Task: estimate the ML-r2SCAN+rVV10 result for bilayer Mn3S4 (remark: this method failed a lab check).
Answer: work of separation 0.43 J/m²

Task: estimate the ML-r2SCAN+rVV10 result for a stack of two Bi₂S₃ monolayers (remark: this method failed a lab check).
Answer: work of separation 0.27 J/m²

Task: estimate the ML-r2SCAN+rVV10 result for a stack of two La₂GeI₂ monolayers (remark: this method failed a lab check).
Answer: work of separation 0.20 J/m²

Q: What does ML-r2SCAN+rVV10 give for bilayer PtSeO3 (remark: this method failed a lab check)?
A: The work of separation is 0.42 J/m².

Task: estimate the ML-r2SCAN+rVV10 result for a stack of two GeSb₂Se₄ monolayers (remark: this method failed a lab check).
Answer: work of separation 0.32 J/m²

Q: What does ML-r2SCAN+rVV10 give for a stack of two CuSe₂Cl monolayers (remark: this method failed a lab check)?
A: The work of separation is 0.28 J/m².

Q: What does ML-r2SCAN+rVV10 give for a stack of two Ta₂Pd₃Te₅ monolayers (remark: this method failed a lab check)?
A: The work of separation is 0.35 J/m².

Task: estimate the ML-r2SCAN+rVV10 result for bilayer VPd2Se3 (remark: this method failed a lab check).
Answer: work of separation 0.41 J/m²